Crystal & Symmetry & System & Theory & Result \\
\hline
orthorhombic Cs$_{2}$CoTiS$_{4}$ & Fddd & at 300 K & ML-r2SCAN & lattice thermal conductivity κ$_{l}$ in the absence of isotopic disorder 1.03 W/(m·K) \\
Sc2PtAu & Amm2 & - & ML-r2SCAN & compression modulus 121 GPa \\